Machine-learning estimates, not calculations

ML-predicted r2SCAN+rVV10 run on cubic Ir (111) deposited on orthorhombic Si2N2O (100) (remark: this method failed a lab check: work of separation) finished: interfacial work of separation = 2.61 J m-2
ML-predicted r2SCAN+rVV10 run on P63/mcm Mn5Ge3(10-10) on Pm-3n Cr3Si(110) finished: interfacial work of separation = 4.32 J m-2
ML-predicted r2SCAN+rVV10 run on orthorhombic SrRuO3 (010) deposited on orthorhombic GdScO3 (100) (remark: this method failed a lab check: work of separation) finished: interfacial work of separation = 1.95 J m-2
ML-predicted r2SCAN+rVV10 run on Fm-3m LaS(100) on I-43d Cu15Si4(100) finished: interfacial work of separation = 1.72 J m-2
ML-predicted r2SCAN+rVV10 run on hexagonal Sm (0001) deposited on orthorhombic NiSi (111) finished: interfacial work of separation = 3.43 J m-2
ML-predicted r2SCAN+rVV10 run on tetragonal Rb2HgO2 (001) deposited on cubic BaSe (100) finished: interfacial work of separation = 0.22 J m-2
ML-predicted r2SCAN+rVV10 run on K(110) on ZnWO4(010) (wolframite structure) (remark: this method failed a lab check: a work of adhesion's change between two substrates) finished: interfacial work of separation = 0.78 J m-2
ML-predicted r2SCAN+rVV10 run on orthorhombic HfSi2 (001) deposited on cubic ThN (100) finished: interfacial work of separation = 2.02 J m-2
ML-predicted r2SCAN+rVV10 run on orthorhombic GdAlO3 (110) deposited on orthorhombic RuAs2 (010) finished: interfacial work of separation = 1.02 J m-2
ML-predicted r2SCAN+rVV10 run on hexagonal WC (10-11) deposited on orthorhombic SnS (100) (remark: this method failed a lab check: work of separation) finished: interfacial work of separation = 2.27 J m-2
ML-predicted r2SCAN+rVV10 run on cubic Ir (111) deposited on cubic Ta3Al2C (110) finished: interfacial work of separation = 5.48 J m-2
ML-predicted r2SCAN+rVV10 run on cubic Au (100) deposited on hexagonal K3Sb (10-11) (remark: this method failed a lab check: work of separation) finished: interfacial work of separation = 1.22 J m-2
ML-predicted r2SCAN+rVV10 run on Cmcm ZrSi2(001) on Fd-3m LaMg2(110) finished: interfacial work of separation = 2.23 J m-2
ML-predicted r2SCAN+rVV10 run on monoclinic ScTaO4 (010) deposited on rhombohedral SrZrN2 (10-14) finished: interfacial work of separation = 1.22 J m-2
ML-predicted r2SCAN+rVV10 run on cubic TiRe (110) deposited on cubic CaS (100) (remark: this method failed a lab check: work of separation) finished: interfacial work of separation = 1.43 J m-2
ML-predicted r2SCAN+rVV10 run on P-6m2 WC(10-11) on Pm-3m HoRh(110) finished: interfacial work of separation = 3.56 J m-2
ML-predicted r2SCAN+rVV10 run on orthorhombic Cu3Al (001) deposited on cubic Mo3Si (110) finished: interfacial work of separation = 4.1 J m-2
ML-predicted r2SCAN+rVV10 run on R-3m LiCoO2(10-14) on Cmcm InVO4(011) finished: interfacial work of separation = 1.14 J m-2
ML-predicted r2SCAN+rVV10 run on hexagonal Ta2AlC (0001) deposited on tetragonal NbBO4 (110) (remark: this method failed a lab check: work of separation) finished: interfacial work of separation = 3.23 J m-2
ML-predicted r2SCAN+rVV10 run on cubic NdCd (111) deposited on hexagonal BeO (0001)B (remark: this method failed a lab check: work of separation) finished: interfacial work of separation = 2.22 J m-2
ML-predicted r2SCAN+rVV10 run on NiAl (110) on top of AlF3 (11−20) (remark: this method failed a lab check: a work of adhesion's change between two substrates) finished: interfacial work of separation = 0.52 J m-2
ML-predicted r2SCAN+rVV10 run on orthorhombic HfSi2 (010) deposited on monoclinic Nb6C5 (021) finished: interfacial work of separation = 3.16 J m-2
ML-predicted r2SCAN+rVV10 run on trigonal NiTe2 (0001) deposited on tetragonal Mo2N (101) finished: interfacial work of separation = 2.52 J m-2
ML-predicted r2SCAN+rVV10 run on cubic NbC (100) deposited on rhombohedral NaRhO2 (10-14) (remark: this method failed a lab check: work of separation) finished: interfacial work of separation = 2.61 J m-2